These calculated values have been blurred a little, so none is exact

Compound; System; Functional; Binding energy (attraction positive) for Al_Zr(-1) + Ta_Zr(0) → Al_Zr–Ta_Zr(-1) [eV]
monoclinic ZrO2; Al on Zr's site next to Ta on Zr's site; approximate HSE06; 0.53